| Formula | Functional | Remark | W_sep [J m-2] |
|---|---|---|---|
| 2L-Bi2Se3 | ML-r2SCAN+rVV10 | this method failed a lab check | 0.287 |
| 2L-PbS2 | ML-r2SCAN+rVV10 | this method failed a lab check | 0.324 |
| 2L-LiF(H2O)2 | ML-r2SCAN+rVV10 | this method failed a lab check | 0.573 |
| 2L-Pd5NiBr2 | ML-r2SCAN+rVV10 | this method failed a lab check | 0.389 |